Approximate values from a learned model for real and hypothetical materials (not calculations).

We ran ML-r²SCAN+rVV10 on a platinum (001) coating on dimolybdenum carbide (110) and found that its equilibrium interfacial distance d_0 is 1.7 Å.

We ran ML-r²SCAN on the Sc-Mg-Ga compound ScMg₃Ga₄ (space group P3m1) and found that its optical dielectric constant (real part, 633 nm) is -11.

When MgZrIn2Ru4 (space group P63mc) is calculated with ML-r²SCAN, the average elastic wave velocity v_m is 2.9 km/s.

When KIn3Cl8 (space group P-3m1) is calculated with ML-r²SCAN+rVV10, the hole eff. mass (ab plane) is 6 m0.

We ran ML-r²SCAN+U and HSE06 on the titanium vanadium tin oxide Ti₃V₅Sn₂O₂₀ (space group Cmcm) and found that its summed IR intensity ΣI_IR is 42364 km/mol.

When SrIn₃CoMoAu (space group Cm) is calculated with ML-r²SCAN, the reflectance at 550 nm is 55 %.

We ran ML-r²SCAN+rVV10 on a film of orthorhombic Si₂CN₄ (100) on monoclinic HgCdO₂ (100) and found that its interfacial dipole shift is 1.2 eV.

When C₁₄H₁₀FTe (space group Cc) is calculated with ML-r²SCAN+rVV10, the predicted band gap including spin-orbit coupling is 2.3 eV.

We ran ML-r²SCAN on a neutral Cu vacancy in NiCu3Au4 (space group Pmmm) and found that its net magnetic moment of the vacancy supercell relative to the pristine supercell is 0.00 μ_B.

When Ti₂Ni₃AsSe₃ (space group P1̄) is calculated with ML-r²SCAN, the Young modulus is 112 GPa.

We ran ML-r²SCAN on the Y-Mg-In compound Y₄Mg₃In₂ (space group C2/m) and found that its transverse speed of sound is 2.5 km/s.

We ran ML-r²SCAN on the Sc-Ru-Al-Ga compound Sc₃RuAl₃Ga₂ (space group P6̄2m) and found that its spectral width of the hyperbolic regime is 0.00 eV.

We ran ML-r²SCAN on the copper zinc silicide Cu₈Zn₃Si (space group P1) and found that its lightness in the CIE L*a*b* color space is 85.

We ran ML-r²SCAN on the Zn-Mg-Ag compound Zn₂Mg₈Ag (space group P4/mmm) and found that its elastic modulus c12 is 30 GPa.

When (Os₈H₁₄N₂)I₂ (space group P1̄) is calculated with ML-r²SCAN+rVV10, the predicted band gap volume deformation potential is 0.5 eV.

When RhAsSe (space group Pca2₁) (300 K) is calculated with ML-r²SCAN+rVV10, the median heat-carrier MFP is 83 nm.

When ordered HfTa₀.₅Nb₀.₅InC (space group Pm) is calculated with ML-r²SCAN, the transverse speed of sound is 2.9 km/s.

We ran ML-r²SCAN on ordered Mg₀.₅Cd₀.₅O (space group R3̄m) (300 K) and found that its percentage contribution of four-phonon processes to the scattering of heat-carrying phonons is 8.

We ran ML-r²SCAN+U on the lutetium iron ruthenium oxide Lu₂FeRuO₇ (space group Imma) and found that its maximum magnetic moment on an individual atom is 4 μ_B.

We ran ML-r²SCAN with HSE06's shift on a-Si–Y–O–N (35.7 at.% Si, 3.1 at.% Y, 31.9 at.% O and 29.4 at.% N) (remark: a learned potential made the glass; this method failed a lab check) and found that its n (λ = 633 nm) is 1.80.

When LaBiO3 (space group R-3c) is calculated with ML-r²SCAN+U, the average phonon frequency ⟨ω⟩ is 234 cm^-1.

When the Sr-Cu-Au compound Sr₄Cu₂Au (space group C222₁) is calculated with ML-r²SCAN+rVV10, the Poisson ratio (ν) is 0.30.

When the Sc-Ti-Ni compound ScTi₅Ni₆ (space group Immm) is calculated with ML-r²SCAN, the total magnetic moment per atom is 0.00 μB/atom.

When the titanium aluminum silicide TiAl₂Si (space group I4/mmm) is calculated with ML-r²SCAN, the R_min at the reflectivity dip is 54 %.